Surrogate-model predictions

rhombohedral LaAlO₃, Cd–Mg defect pair (Cd_La–Mg_La)
functional: ML-predicted HSE06 hybrid DFT
pair binding energy (Cd_La⁰ + Mg_La⁻¹ -> (Cd_La–Mg_La)⁻¹, energy cost of separating the pair): 0.24 eV

A-type La₂O₃, Cl–Cu defect pair (Cl_O–Cuᵢ)
functional: ML-HSE06 hybrid DFT
pair binding energy (Fermi energy at mid-gap, energy cost of separating the pair): 0.24 eV

ZrSiO4 (I41/amd), Ga on Si's site next to La on Zr's site
functional: ML-HSE06 hybrid DFT
remark: shallow levels aren't counted
double acceptor level (−1/−2) above Ev: 1.18 eV

tetragonal ZrO₂, Tiᵢ diffusion, neutral
functional: ML-estimated HSE06 hybrid DFT
migration barrier: 1.89 eV

GaAs, F–Ti defect pair (F_As–Ti_Ga)
functional: ML-predicted HSE06 hybrid DFT
pair binding energy (F_As⁻² + Ti_Ga⁰ -> (F_As–Ti_Ga)⁻², energy cost of separating the pair): 0.93 eV

alpha-Al2O3 (R-3c), Be on Al's site next to F on O's site
functional: ML-HSE06 hybrid DFT
pair binding energy (neutral pair from neutral constituents, energy cost of separating the pair): 7.89 eV

zinc-blende BAs, Cuᵢ diffusion, neutral
functional: ML-predicted HSE06 hybrid DFT
migration barrier: 0.95 eV

HfZrO4 (Pc), La on Zr's site next to interstitial Zr, an ordered alloy
functional: surrogate HSE06 hybrid DFT
remark: shallow levels aren't counted
transition level (+3/+1) above Ev: 3.72 eV